amorphous yttrium tantalum hafnium silicon oxide (Ta/(Y+Ta+Hf+Si) = 0.28, Hf/(Y+Ta+Hf+Si) = 0.23, Si/(Y+Ta+Hf+Si) = 0.17) by ML-r²SCAN+rVV10 (remark: a learned potential made the glass) → Young's modulus 106 GPa
amorphous tungsten boron tantalum oxide (B/(W+B+Ta) = 0.27, Ta/(W+B+Ta) = 0.25) by ML-r²SCAN+rVV10 (remark: a learned potential made the glass) → Young's modulus 44.5 GPa
amorphous lanthanum aluminum hafnium oxide (Al/(La+Al+Hf) = 0.26, Hf/(La+Al+Hf) = 0.21) by ML-r²SCAN+rVV10 (remark: a learned potential made the glass) → Young's modulus 98 GPa
amorphous Sb-Si-Se (35 at.% Si and 28 at.% Se, balance Sb) by ML-r²SCAN+rVV10 (remark: a learned potential made the glass) → Young's modulus 36.3 GPa
amorphous Te-Sn (13 at.% Sn, balance Te) by ML-r²SCAN+rVV10 (remark: a learned potential made the glass) → Young's modulus 21.4 GPa
amorphous aluminum hafnium strontium zirconium oxide (Hf/(Al+Hf+Sr+Zr) = 0.14, Sr/(Al+Hf+Sr+Zr) = 0.1, Zr/(Al+Hf+Sr+Zr) = 0.09) by ML-r²SCAN+rVV10 (remark: a learned potential made the glass) → Young's modulus 132 GPa
amorphous Co-B-Nb (30 at.% B and 8 at.% Nb, balance Co) by ML-r2SCAN (remark: a learned potential made the glass; the modulus is about 15% above a fully relaxed glass's) → Young's modulus 209 GPa
amorphous Hf94O6 at 3.457 g/cm³ by ML-r²SCAN+rVV10 (remark: a learned potential made the glass) → Young's modulus 187 GPa
amorphous Al60Si32Fe8 by ML-r2SCAN (remark: a learned potential made the glass; the modulus is about 15% above a fully relaxed glass's) → Young's modulus 106 GPa
amorphous Si-Pt-H-O (16 at.% Pt, 10 at.% H and 7 at.% O, balance Si, mass density 2.462 g cm⁻³) by ML-r²SCAN+rVV10 (remark: a learned potential made the glass) → Young's modulus 118 GPa
amorphous zinc boron aluminum oxide (B/(Zn+B+Al) = 0.29, Al/(Zn+B+Al) = 0.15) by ML-r²SCAN+rVV10 (remark: a learned potential made the glass) → Young's modulus 83 GPa
amorphous strontium silicon oxide (Si/(Sr+Si) = 0.29) by ML-r²SCAN+rVV10 (remark: a learned potential made the glass) → Young's modulus 60 GPa
amorphous AlSiBON (17.1 at.% Al, 12.8 at.% Si, 8.9 at.% B, 53.8 at.% O and 7.3 at.% N) by ML-r²SCAN+rVV10 (remark: a learned potential made the glass) → Young's modulus 98 GPa
amorphous zinc indium silicon gallium oxide (In/(Zn+In+Si+Ga) = 0.27, Si/(Zn+In+Si+Ga) = 0.23, Ga/(Zn+In+Si+Ga) = 0.08) by ML-r²SCAN+rVV10 (remark: a learned potential made the glass) → Young's modulus 91 GPa
amorphous ZnO/Al<sub>2</sub>O<sub>3</sub>/Ga<sub>2</sub>O<sub>3</sub>-doped SnO<sub>2</sub> (7.4 mol% ZnO, 2.6 mol% Al<sub>2</sub>O<sub>3</sub> and 2.6 mol% Ga<sub>2</sub>O<sub>3</sub>) by ML-r²SCAN+rVV10 (remark: a learned potential made the glass) → Young's modulus 129 GPa
amorphous Si64Al36 oxynitride with 62% N by ML-r²SCAN+rVV10 (remark: a learned potential made the glass) → Young's modulus 196 GPa
amorphous W62Co38 by ML-r2SCAN (remark: a learned potential made the glass; the modulus is about 15% above a fully relaxed glass's) → Young's modulus 208 GPa
amorphous Sb26Ge19Se55 by ML-r²SCAN+rVV10 (remark: a learned potential made the glass) → Young's modulus 20.9 GPa
amorphous B80H11O5Si4 at 2.341 g/cm³ by ML-r²SCAN+rVV10 (remark: a learned potential made the glass) → Young's modulus 291 GPa
amorphous Se-As (12 at.% As, balance Se) by ML-r²SCAN+rVV10 (remark: a learned potential made the glass) → Young's modulus 12.1 GPa
amorphous boron tantalum tungsten oxide (Ta/(B+Ta+W) = 0.38, W/(B+Ta+W) = 0.06) by ML-r²SCAN+rVV10 (remark: a learned potential made the glass) → Young's modulus 59 GPa
amorphous Te-S-Ge-Al (23 at.% S, 21 at.% Ge and 20 at.% Al, balance Te) by ML-r²SCAN+rVV10 (remark: a learned potential made the glass) → Young's modulus 30.3 GPa
amorphous magnesium indium lanthanum zirconium oxide (In/(Mg+In+La+Zr) = 0.25, La/(Mg+In+La+Zr) = 0.11, Zr/(Mg+In+La+Zr) = 0.09) by ML-r²SCAN+rVV10 (remark: a learned potential made the glass) → Young's modulus 113 GPa
amorphous SrBON (34.2 at.% Sr, 14.7 at.% B, 40.9 at.% O and 10.2 at.% N) by ML-r²SCAN+rVV10 (remark: a learned potential made the glass) → Young's modulus 51.1 GPa
amorphous Te-Pb-Sb (22 at.% Pb and 9 at.% Sb, balance Te) by ML-r²SCAN+rVV10 (remark: a learned potential made the glass) → Young's modulus 21.6 GPa
amorphous Sb-In-Si-Te (27 at.% In, 21 at.% Si and 19 at.% Te, balance Sb) by ML-r²SCAN+rVV10 (remark: a learned potential made the glass) → Young's modulus 38.6 GPa
amorphous Zr-Ti-Si-O (cation ratio Zr:Ti:Si = 70:20:10) by ML-r²SCAN+rVV10 (remark: a learned potential made the glass) → Young's modulus 129 GPa
amorphous Si-Hf-Zr-O (cation ratio Si:Hf:Zr = 51:27:22) by ML-r²SCAN+rVV10 (remark: a learned potential made the glass) → Young's modulus 88 GPa
amorphous Se-Sb-Ge (24 at.% Sb and 11 at.% Ge, balance Se) by ML-r²SCAN+rVV10 (remark: a learned potential made the glass) → Young's modulus 17.2 GPa
amorphous bismuth tantalum zirconium oxide (Ta/(Bi+Ta+Zr) = 0.24, Zr/(Bi+Ta+Zr) = 0.17) by ML-r²SCAN+rVV10 (remark: a learned potential made the glass) → Young's modulus 66 GPa
amorphous Co48Y35B17 by ML-r2SCAN (remark: a learned potential made the glass; the modulus is about 15% above a fully relaxed glass's) → Young's modulus 75 GPa
amorphous C42N29B13H16 at 3.127 g/cm³ by ML-r²SCAN+rVV10 (remark: a learned potential made the glass) → Young's modulus 560 GPa